Approximate values from a learned model for possibly hypothetical materials (not simulated directly)

We ran ML-r2SCAN+rVV10 with HSE06 band edges on monolayer TiS₃ in contact with Pd(111) (remark: this method failed a lab check) and found that its n-SBH is 0.33 eV. When Hg₂SiTe₂S₂ in C2, #5 is calculated with ML-HSE06, the predicted band gap is 1.46 eV. When Ca₆Sn₅Al in P6₃/mmc, #194 is calculated with ML-r2SCAN, the ωp is 2.19 eV. When SrCu₂ZrO₄ in I222, #23 is calculated with ML-r2SCAN, the low-frequency dielectric constant is 15.6. When C10H12Br2CuHf4O2 in P-1 is calculated with ML-r2SCAN+rVV10, the formation enthalpy is -0.61 eV per atom. We ran ML-r2SCAN on KInNb₂B₄O₁₂(010) in Pc, #7 and found that its surface energy per unit area is 0.43 J m⁻². We ran ML-r2SCAN+rVV10 on monoclinic InTaO₄(010) covered by rhombohedral BaSnF₆(112̄0) (remark: this method failed a lab check) and found that its ideal work of separation (W_sep) is 0.67 J m⁻². We ran ML-r2SCAN+rVV10 on V₂FeMoSe₄S₂ in P4/mmm, #123 and found that its B0 is 63 GPa.